film of CaF2(111) on CsS(010), coincidence cell 2; ML-r²SCAN+rVV10 (remark: this method failed a lab check); work of interfacial separation 0.33 J m⁻²